Machine-learning estimates, not calculations

Compound	Symmetry	System	Functional	Remark	ε(+1/0) − E_v [eV]
polar orthorhombic HfO2	#29	F-for-O substitution paired with a La-for-Hf substitution	estimated HSE06	shallow levels aren't counted	0.56